Surrogate-model predictions

{"formula": "4H-SiC", "case": "P interstitial with charge +1", "xc": "ML-estimated HSE06", "energy barrier for diffusion (excluding formation) [eV]": 1.79}
{"formula": "ZrO2", "sg": "P42/nmc", "case": "diffusing Ni interstitials carrying total charge 0, tetragonal", "xc": "ML-predicted r2SCAN", "kinetic barrier to long-range diffusion [eV]": 1.24}